| crystal | symmetry | case | functional | remark | result |
|---|---|---|---|---|---|
| NaLi5Co8Al10 | P4mm, no. 99 | - | ML-r²SCAN | - | shear modulus 32.8 GPa |
| HfZnSi2 | P4/nmm | (110) surface | an ML model of the study of adsorption in HSE06 (starting from r²SCAN's structures) | - | adsorption energy of CH3 by HSE06 0.21 eV |
| Pm-3m ZrRh3(110) on Pnma GdScO3(100) | - | - | ML-r²SCAN+rVV10 with HSE06 band edges | this method failed a lab check; 4f levels left out | electron barrier 2.71 eV |
| amorphous Sb20Si19Te61 | - | - | ML-r²SCAN with HSE06's shift | a learned potential made the glass; this method failed a lab check | predicted Tauc gap 0.99 eV |
| PtCoO2 (01-12) (R-3m) deposited on Y2Si2O7 (110) (C2/m) | - | - | ML-r²SCAN+rVV10 with HSE06 band edges | this method failed a lab check | electron barrier 3.29 eV |
| YRh2 (100) (Fd-3m)/LaYO3 (100) (Pnma) | - | - | ML-r²SCAN+rVV10 | this method failed a lab check | work of separation 1.99 J/m² |
| bilayer CrTiCl5 | - | - | ML-r²SCAN+rVV10 | this method failed a lab check | work of separation 0.203 J/m² |
| C13H14Cl2CoO2 | P2_1/m, no. 11 | - | ML-HSE06 | - | predicted band gap 3.72 eV |
| TiNbPt6 | P4/mmm, no. 123 | - | ML-r²SCAN | without LO-TO splitting | highest zone-center phonon 207 cm⁻¹ |
| Cu2YAl7 | P-4m2, no. 115 | (1 1 6) surface plane | ML-r²SCAN+rVV10 | - | surface energy 1.20 J/m² |
| Si0.90625Ge0.09375/Zn0.4375Cd0.1875Mg0.375S on Si0.75Ge0.25(001) | - | - | ML-HSE06 + SOC | this method failed a lab check | hole barrier from the first layer into the second 1.66 eV |
| Sc4Br9Cl3 | P-31m, no. 162 | (10-10) surface plane | ML-r²SCAN | - | ionization energy 7.76 eV |
| Rh2Ga9 | P2_1/c, no. 14 | (1 0 0) surface plane | ML-r²SCAN | - | work function 4.35 eV |
| K2Nb2BiBO10 | P23, no. 195 | pair of Nb_K and K_Nb antisite defects, charge: 0 | ML-r²SCAN | - | energy to exchange two nearby atoms 4.69 eV |
| ZnAl2S4 | Fd-3m | at 300 K | ML-r²SCAN | - | isotopically pure lattice thermal conductivity 12.3 W/(m K) |
| Ti | Im-3m, no. 229 | dilute W dopant | ML-r²SCAN | - | heat of solution from its element 0.53 eV |
| AgNi2AlO6 | C2/m, no. 12 | - | ML-r²SCAN | - | predicted band gap 0.92 eV |
| MnIr4 | R-3m, no. 166 | (0001) surface plane | ML-r²SCAN | - | adsorption energy of H by r2SCAN -0.46 eV |
| ZnS0.4375Se0.5625–Hg0.5Zn0.375Cd0.125Se heterointerface on a (001) AlAs substrate | - | - | ML-HSE06 + SOC | this method failed a lab check | hole barrier from the first layer into the second -0.55 eV |
| HfZrC2 | I4_1/amd, no. 141 | - | ML-r²SCAN | - | plasma frequency 3.10 eV |
| Cu2CdGeTe2Se2 | C2, no. 5 | bismuth substitutional on tellurium | ML-r²SCAN+rVV10 with HSE06 band edges | further charges may be stable | transition level above valence band (0/-1) 0.22 eV |
| 1L-WSe2 in contact with RuO2 (110) | - | - | ML-r²SCAN+rVV10 | - | unrelaxed work of separation 0.42 J/m² |
| Ba2Ru2ZnSb4 | P-4m2, no. 115 | - | ML-r²SCAN | - | predicted band gap 0.00 eV |
| CsAgF2 | Cmcm, no. 63 | - | ML-r²SCAN | - | bulk modulus 35.7 GPa |
| Zr5InGe12Mo2Pd | P-62m | - | ML-r²SCAN, quasi-harmonic to first order | - | mean linear thermal expansion at 300 K by r2SCAN 11.1 10⁻⁶/K |
| melt-quenched amorphous Ga8As42Se19S31 (at.%) | - | - | ML-HSE06 | a learned potential made the glass | predicted gap without tail states 2.16 eV |
| 1L-GeS in contact with Sb (01-12) | - | - | ML-r²SCAN+rVV10 | - | unrelaxed work of separation 0.40 J/m² |
| Pm-3m PrCd(100) on F-43m ZnSe(110) | - | - | ML-r²SCAN+rVV10 with HSE06 band edges | this method failed a lab check; 4f levels left out | electron barrier 0.53 eV |
| MgCd3Te2Se2 | P-1, no. 2 | antisite tellurium on the cadmium sublattice | ML-HSE06 | further charges may be stable | transition level above valence band (+1/0) 0.65 eV |
| Cs3K(TeO3)2 | P-3m1, no. 164 | - | ML-r²SCAN+rVV10 | - | hole mass 5.0 m_e |
| Sn (100)/GeO2 (0001) (quartz structure) stack | - | - | ML-r²SCAN+rVV10 with HSE06 band edges | - | electron barrier 0.28 eV |
| Rh host with Bi solute at T = 800 K | - | - | ML-r²SCAN | - | free energy of segregation to grain boundaries -0.91 eV |